Machine-learning estimates, not calculations

{"compound": "diamond cubic Si", "space_group": "Fd-3m", "system": "Zn_Si substitutional defect as a nearest neighbour of an extra Mn atom between lattice sites", "method": "ML-estimated HSE06", "binding energy at E_F = mid-gap [eV]": 2.01}
{"compound": "monoclinic HfO2", "space_group": "P21/c", "system": "nearest-neighbour configuration of a single F interstitial and As substituting for O", "method": "ML-HSE06", "remark": "shallow levels aren't counted", "+6/+4 charge-state transition energy above the VBM [eV]": 1}
{"compound": "rutile GeO2", "system": "interstitial Cl atom in the first coordination shell of the Si-on-O substitution", "method": "ML-estimated HSE06", "remark": "shallow levels aren't counted", "ε(0/-1) − E_V [eV]": 3.48}
{"compound": "orthorhombic YF3", "system": "Sn on interstitial sites carrying total charge +2", "method": "ML-estimated r2SCAN", "diffusion barrier [eV]": 1.37}
{"compound": "sinoite (Si2N2O)", "system": "Ti on Si's site next to interstitial H", "method": "ML-predicted HSE06", "binding energy (positive if they attract) (Fermi level at the conduction band's bottom) [eV]": -0.58}
{"compound": "HfZrO4", "space_group": "Pc", "system": "Mn on Hf's site next to Ta on Zr's site, an ordered alloy", "method": "surrogate HSE06", "equilibrium binding energy at the host's own trapped hole's level [eV]": -0.26}
{"compound": "zircon, ZrSiO4", "system": "Hf_Si-La_Zr pair", "method": "ML-HSE06", "charge-neutral pair binding energy [eV]": 0.12}
{"compound": "GaSb-I", "system": "As on Sb's site next to Ga on Sb's site", "method": "estimated HSE06", "binding energy for E_F pinned at the conduction band's bottom [eV]": 0.07}